Pd2SeBr2 [I-4m2], (001) surface
functional: ML-r²SCAN
E_surf: 0.09 J/m2

Sr2CaGa8 [Cccm]
functional: ML-r²SCAN
predicted bandgap: 0.00 eV